Estimated by a model fitted to DFT

According to ML-predicted HSE06, a F–N defect pair (F_C–N_i) in diamond (C) has a pair binding energy (positive if bound) for F_C^{1-} + N_i^{1-} ⇌ (F_C-N_i)^{2-} of 3.65 eV.

At the ML-estimated HSE06 level, a Be–Ta defect pair (Be_Hf–Ta_Hf) in HfO2 in Pca2_1 shows a pair binding energy (positive if bound) for Be_Hf^{1-} + Ta_Hf^{1+} ⇌ (Be_Hf-Ta_Hf)^{0} of 0.5 eV.

At the estimated HSE06 level, a Cd–In defect pair (Cd_Hf–In_Zr) in ordered Hf0.5Zr0.5O2 in Pc (alloy with ordered site occupancy) shows a pair binding energy (positive if bound) for Cd_Hf^{0} + In_Zr^{0} ⇌ (Cd_Hf-In_Zr)^{0} of 0.59 eV.

At the ML-HSE06 level, In on Al's site next to interstitial C in alpha-Al2O3 in R-3c shows a pair binding energy (positive if bound) for In_Al^{0} + C_i^{1+} ⇌ (In_Al-C_i)^{1+} of 0.2 eV.

According to ML-HSE06, In on Ge's site next to interstitial Cu in diamond-cubic Ge in Fd-3m has a pair binding energy (positive if bound) for neutral defects of 1.12 eV.

At the ML-predicted HSE06 level, a Sn–Y defect pair (Sn_Si–Y_Si) in β-Si3N4 shows a pair binding energy (positive if bound) for Sn_Si^{0} + Y_Si^{0} ⇌ (Sn_Si-Y_Si)^{0} of 0.07 eV.

According to surrogate HSE06, a H–Li defect pair (H_i–Li_i) in monoclinic Ga2O3 has a pair binding energy (positive if bound) for H_i^{1+} + Li_i^{1+} ⇌ (H_i-Li_i)^{2+} of -0.23 eV.

At the ML-HSE06 level, a Mg–Fe defect pair (Mg_In–Fe_i) in ZnGaInO4 in P2/m (alloy with ordered site occupancy) shows a pair binding energy (positive if bound) for Fermi level in the middle of the gap of 1.27 eV.

According to ML-estimated HSE06, a C–N defect pair (C_As–N_As) in CuAu-type In0.5Ga0.5As (alloy with ordered site occupancy) has a pair binding energy (positive if bound) for neutral defects of -0.19 eV.

According to estimated HSE06, a Te–Cr defect pair (Te_Si–Cr_i) in diamond cubic Si has a pair binding energy (positive if bound) for Te_Si^{0} + Cr_i^{1+} ⇌ (Te_Si-Cr_i)^{1+} of 0.71 eV.

According to ML-estimated HSE06, a W–C defect pair (W_In–C_i) in ZB InP has a pair binding energy (positive if bound) for W_In^{2+} + C_i^{0} ⇌ (W_In-C_i)^{2+} of 1.09 eV.

At the ML-estimated HSE06 level, a W–vacancy defect pair (W_Ga–V_P) in zinc-blende GaP shows a pair binding energy (positive if bound) for W_Ga^{2+} + V_P^{1+} ⇌ (W_Ga-V_P)^{3+} of -0.06 eV.

According to ML-HSE06, a Ga–Sr defect pair (Ga_O–Sr_Si) in α-quartz SiO2 has a pair binding energy (positive if bound) for Ga_O^{3+} + Sr_Si^{0} ⇌ (Ga_O-Sr_Si)^{3+} of 6.97 eV.

According to ML-estimated HSE06, Nb on Si's site next to interstitial Na in Si2N2O in Cmc21 has a pair binding energy (positive if bound) for Nb_Si^{0} + Na_i^{1+} ⇌ (Nb_Si-Na_i)^{1+} of 0.35 eV.

At the surrogate HSE06 level, Br on O's site next to Si on In's site in bixbyite In2O3 in Ia-3 shows a pair binding energy (positive if bound) for Fermi level in the middle of the gap of 0.06 eV.

At the ML-HSE06 level, an Al–Ge defect pair (Al_Zr–Ge_Zr) in ZrSiO4 in I4_1/amd shows a pair binding energy (positive if bound) for Al_Zr^{0} + Ge_Zr^{1+} ⇌ (Al_Zr-Ge_Zr)^{1+} of 0.34 eV.

At the surrogate HSE06 level, a Ni–O defect pair (Ni_Zn–O_i) in zincite (ZnO) shows a pair binding energy (positive if bound) for Fermi level in the middle of the gap of 0.27 eV.

At the ML-estimated HSE06 level, a Fe–Si defect pair (Fe_Sc–Si_Sc) in bixbyite Sc2O3 shows a pair binding energy (positive if bound) for Fe_Sc^{1+} + Si_Sc^{1+} ⇌ (Fe_Sc-Si_Sc)^{2+} of 0.19 eV.

At the ML-estimated HSE06 level, a B–Na defect pair (B_Si–Na_i) in 4H-SiC in P6_3mc shows a pair binding energy (positive if bound) for Fermi level at the conduction band minimum of 0.93 eV.

At the surrogate HSE06 level, Cd on Sn's site next to In on Sn's site in rutile SnO2 in P42/mnm shows a pair binding energy (positive if bound) for Cd_Sn^{1+} + In_Sn^{0} ⇌ (Cd_Sn-In_Sn)^{1+} of 0.71 eV.

According to ML-predicted HSE06, Br on Te's site next to W on Cd's site in zinc-blende CdTe in F-43m has a pair binding energy (positive if bound) for Br_Te^{1+} + W_Cd^{0} + e⁻ ⇌ (Br_Te-W_Cd)^{0} of 0.39 eV.

At the estimated HSE06 level, a Cl–Be defect pair (Cl_S–Be_i) in molybdenite (MoS2) in P6_3/mmc shows a pair binding energy (positive if bound) for Fermi level at the conduction band minimum of 0.43 eV.

At the ML-HSE06 level, interstitial Cr next to interstitial H in alpha-quartz GeO2 in P3121 shows a pair binding energy (positive if bound) for Fermi level at the host's own trapped hole's level of -1.1 eV.

At the ML-estimated HSE06 level, a Ta–vacancy defect pair (Ta_Ce–V_Ce) in ceria (CeO2) in Fm-3m shows a pair binding energy (positive if bound) for Ta_Ce^{1+} + V_Ce^{4-} ⇌ (Ta_Ce-V_Ce)^{3-} of 1.12 eV.

At the ML-estimated HSE06 level, C on O's site next to interstitial vanadium (V, which isn't a vacancy) in wurtzite BeO in P63mc shows a pair binding energy (positive if bound) for C_O^{2-} + vanadium_i^{1+} ⇌ (C_O-vanadium_i)^{1-} of 3.11 eV.

At the ML-HSE06 level, a Si–Sn defect pair (Si_Al–Sn_Al) in rhombohedral AlLaO3 shows a pair binding energy (positive if bound) for Si_Al^{1+} + Sn_Al^{1+} ⇌ (Si_Al-Sn_Al)^{2+} of -0.05 eV.

According to surrogate HSE06, a Ta–Ti defect pair (Ta_W–Ti_W) in tungstenite (WS2) in P6_3/mmc has a pair binding energy (positive if bound) for Ta_W^{1-} + Ti_W^{0} ⇌ (Ta_W-Ti_W)^{1-} of -0.05 eV.

At the ML-estimated HSE06 level, a La–Zr defect pair (La_B–Zr_B) in h-BN shows a pair binding energy (positive if bound) for neutral defects of 1.04 eV.

According to surrogate HSE06, a Ca–Fe defect pair (Ca_Al–Fe_Al) in wurtzite AlN has a pair binding energy (positive if bound) for neutral defects of 0.44 eV.

According to ML-predicted HSE06, a vacancy–Ni defect pair (V_La–Ni_i) in A-type La2O3 has a pair binding energy (positive if bound) for V_La^{3-} + Ni_i^{0} ⇌ (V_La-Ni_i)^{3-} of 1.2 eV.

According to surrogate HSE06, a Hf–Se defect pair (Hf_Ga–Se_As) in cubic GaAs has a pair binding energy (positive if bound) for Hf_Ga^{1+} + Se_As^{1+} ⇌ (Hf_Ga-Se_As)^{2+} of -0.35 eV.

According to ML-predicted HSE06, interstitial Li next to interstitial vanadium (V, which isn't a vacancy) in cubic Y2O3 in Ia-3 has a pair binding energy (positive if bound) for Li_i^{1+} + vanadium_i^{0} ⇌ (Li_i-vanadium_i)^{1+} of 0.18 eV.